Machine-learning estimates, not calculations

At the ML-r2SCAN level, migration of the yttrium interstitial in tetragonal TiO2 in P42/mnm (rutile, charge state +3) shows a migration barrier of 1.37 eV.